Rough figures, taken from calculations and perturbed at random

Task: estimate the approximate HSE06 result for an empty O lattice site adjacent to the S-on-O substitution in alpha-quartz SiO2 (space group P3221) (remark: S_O–v_O(-2) has rearranged away from the named sites; the host may rearrange around S_O–v_O(-2)).
Answer: pair binding energy for a Fermi level at the conduction band's bottom 0.89 eV

Q: What does approximate HSE06 give for the nearest-neighbour configuration of the S-on-N substitution and the Sn_Ga substitutional defect in wurtzite GaN?
A: The binding energy at E_F = mid-gap is -0.7 eV.

Q: What does approximate HSE06 give for a nearest-neighbor pair of a V_Sr vacancy and Nb substituting for Ti in antiferrodistortive SrTiO3 (remark: sensitive to the host's soft mode; the perfect host can distort, which the reference lacks; the host may rearrange around Nb_Ti–v_Sr(+2); a lower state of Nb_Ti–v_Sr(+2) may be missing)?
A: The transition level above valence band (+2/-1) is 0.27 eV.

Q: What does approximate r2SCAN give for the +2 state of S_As bound to a nearest-neighbour As vacancy in GaAs (zinc-blende) (remark: The guest and the vacancy have formal charges of one sign, so they may repel, and be kept together only by the definition)?
A: The migration energy (in all three dimensions) is 2.09 eV.